These calculated values have been blurred a little, so none is exact

formula; space group; system; theory; remark; result
monoclinic HfO2; P21/c; Si-on-Hf substitution and interstitial O side by side; approximate HSE06; -; binding energy of the 0 complex 0.87 eV
α-quartz SiO2; -; S on the O site beside Mg on the Si site; approximate HSE06; the host may rearrange around Mg_Si(0); binding energy (positive if they attract) (Mg_Si(0) + S_O(0) → Mg_Si–S_O(0)) 3.87 eV
α-Al2O3; R-3c; complex of a gallium atom occupying an aluminum site and substitutional magnesium on the aluminum sublattice; approximate HSE06; some electrons of Ga_Al–Mg_Al(-3) may be the host's own; (-1/-3) level measured from the valence band maximum 8.21 eV
cubic BN; -; first-neighbour pair formed by a vacancy left by a missing B atom and C at a site normally held by N; approximate HSE06; "C_N–v_B(+1) can rearrange into a lower defect; C_N–v_B can rearrange into a lower defect"; E(+1/0) − E_VBM 0.29 eV
monoclinic ZrO2; -; substitutional N on the O site as a nearest neighbour of C substituting for O; approximate HSE06; "C_O–N_O(+7) may not be converged; C_O(+6) may not be converged; a level of C_O–N_O may be missing"; charge-conserving binding energy for C_O(+6) + N_O(+1) → C_O–N_O(+7) 0.38 eV
HfZrO4; Pc; F on O's site next to interstitial O, an ordered alloy; approximate HSE06; F_O–O_i(-1) has rearranged away from the named sites; binding energy with the Fermi level at mid-gap 0.95 eV
wurtzite GaN; P63mc; complex of Mg on the Ga sublattice and O on the N sublattice at nearest-neighbour separation; approximate HSE06; -; binding energy of the pair in charge state 0 0.98 eV
4H-SiC; -; single C vacancy immediately neighbouring an empty C lattice site; approximate HSE06; -; charge-conserving binding energy for v_C(+2) + v_C(+2) → v_C–v_C(+4) -1.05 eV
silicon; -; Zn_Si-H_i pair; approximate HSE06; -; binding energy (Fermi level at the conduction band's bottom) 1.13 eV
AlN; P63mc; C migration by the vacancy mechanism, wurtzite, on N's site, paired with a vacancy of N, charge 0; approximate r2SCAN; -; rate-limiting migration barrier (within the (0 0 1) plane) 4.73 eV
germanium; -; V_Ge defect in the first coordination shell of P occupying one Ge site; approximate HSE06; -; thermodynamic 0/-1 level above the valence band -0.11 eV
quartz-type GeO2; -; N_O-N_O complex; approximate HSE06; "the host may rearrange around N_O–N_O(+2); the host may rearrange around N_O(+2)"; binding energy for E_F pinned at the host's own trapped hole's level 0.85 eV
β-Ga2O3; -; first-neighbour pair formed by a single Ga interstitial and substitutional S on the O site; approximate HSE06; S_O–Ga_i(+5) may not be converged; binding energy of the +5 complex -0.69 eV
periclase (MgO); -; 1NN complex of the B_Mg substitutional defect with Ti at a site normally held by Mg; approximate HSE06; "B_Mg–Ti_Mg(-3) can rearrange into a lower defect; B_Mg–Ti_Mg(-3) has rearranged away from the named sites; the host may rearrange around B_Mg–Ti_Mg(-3); some electrons of B_Mg–Ti_Mg(-3) may be the host's own; B_Mg–Ti_Mg can rearrange into a lower defect; some electrons of B_Mg(-2) may be the host's own"; complex binding energy for total charge -3 2.19 eV
zinc-blende GaSb; -; Be_Ga substitution next to the Sb vacancy; approximate HSE06; the host may rearrange around Be_Ga–v_Sb(-2); transition level above valence band (0/-2) 0.39 eV
BAs; F-43m; P migration by the vacancy mechanism, zinc-blende, on As's site, paired with a vacancy of As, charge +1; approximate r2SCAN; "r2SCAN's barrier changed by +0.53 eV from the smaller supercell to the larger, so it may not be converged in the cell's size; The final single points moved r2SCAN's barrier by -0.16 eV, so it depends on the k-points, or on which electronic state a run finds; In r2SCAN the search met a form with two or more host atoms on other elements' sites, 4.3 eV under the path's top; In r2SCAN a state with 2 unpaired electrons is lower at the lowest form or the saddle, and no path was calculated in it"; kinetic barrier to long-range diffusion (in all three dimensions) 6.16 eV